At the ML-r2SCAN+rVV10 level, Mo2W3Se8S3 (#2) shows a predicted band gap of 0.97 eV.
According to ML-r2SCAN with HSE06's shift, amorphous Zr66Hf21Sr9Lu4 oxide (remark: a learned potential made the glass; this method failed a lab check) has a predicted Tauc gap energy E_T of 5.20 eV.
At the ML-r²SCAN level, CaTi2V2N5 (#12) shows a bulk modulus B of 223 GPa.
At the ML-r2SCAN and r2SCAN+rVV10 level, CsSPGe (Pnma) shows an electronic dielectric constant of 4.70.
According to an ML model of the study of a defect (r2SCAN+rVV10, against HSE06's band edges, with one trapped carrier's self-interaction removed), the C interstitial (C_i) in PrTeI (#59) (remark: further charges may be stable) has an E_form (mid-gap Fermi level, growth conditions favoring the defect) of 4.12 eV.
At the ML-r2SCAN with HSE06 band edges level, La5Si3 on GaN(000-1) (remark: this method failed a lab check) shows a barrier height Φ_Bn of 0.96 eV.
According to ML-r2SCAN+rVV10, the (10-11) surface of Na2NbSe3 (P-31m) has a workfunction of 3.79 eV.
At the ML-HSE06 level, La4Sb2AsN (#10) shows a predicted band gap of 0.00 eV.
At the ML-HSE06 level, Ni5GeO8 (#166) shows a predicted band gap of 0.19 eV.
According to an ML model of a dielectric-dependent hybrid + spin-orbit coupling, PbZr0.5Hf0.5O3/PbTiO3 on Ca0.5Pb0.5SnO3(001) (remark: this method failed a lab check) has a CBM of PbTiO3 relative to PbZr0.5Hf0.5O3 of -0.67 eV.
According to ML-r2SCAN+rVV10, the (021) surface of AgAlTeO (Cc) has a specific surface energy of 0.58 J m⁻².
At the ML-HSE06 level, Ga2Al2ZrO8 (#12) shows a predicted band gap of 5.21 eV.
At the ML-r2SCAN with HSE06 band edges level, N on O's site in Ca3(PO4)2 (R-3m) (remark: further charges may be stable) shows a (0/-) charge transition level above the VBM of 2.57 eV.
According to ML-r2SCAN with HSE06 band edges, Sc2Pt on SiGe(110) (remark: this method failed a lab check) has a barrier height Φ_Bn of 0.49 eV.
At the ML-HSE06 + spin-orbit coupling level, the ZnSe/MgTe0.1875Se0.8125 heterojunction (substrate: Ge(110)) (remark: this method failed a lab check) shows a CBM of MgSe0.8125Te0.1875 relative to ZnSe of 0.30 eV.
At the ML-r²SCAN level, an amorphous SiO2/HfO2 gate stack with 50% Ge–50% Sc oxide dipole layer (remark: a learned potential made the glass; this method failed a lab check; the HfO2 is largely crystalline) shows a ΔV_th of -0.090 V.
According to ML-r2SCAN+rVV10, Ta(110) in contact with Al-terminated 211 MAX-structured Ta2AlC(0001) (remark: this method failed a lab check) has a work of separation of 4.32 J m⁻².
At the ML-RPBE level, an Y2Pt12Si7(10-11) slab (#147) shows a ΔE_O (RPBE) of -0.40 eV.
At the ML-r²SCAN level, the LaC2/InP(110) metal-semiconductor junction shows an interfacial energy σ of -0.46 J m⁻².
According to ML-r²SCAN, one calcium and one lead atom with their lattice sites swapped in CaMg2ScZnPb (#186) (charge: 0) has an energy cost of swapping two nearby atoms of 2.18 eV.
According to ML-HSE06, In2TaF6 (Fmmm) has an electronic dielectric constant of 3.64.
According to ML-HSE06, amorphous Y73Si23Ta4 oxide (remark: a learned potential made the glass) has a predicted electronic gap counting tail states of 5.26 eV.
At the ML-r2SCAN+rVV10 level, AgCuPtS2 (#11) shows a predicted band gap of 0.00 eV.
At the ML-r2SCAN+rVV10 with HSE06 band edges level, a S-on-Sr antisite defect (S_Sr) in SrZnS2 (#29) (under the most favorable growth conditions for the defect) (remark: further charges may be stable) shows a defect formation energy at mid-gap of 1.19 eV.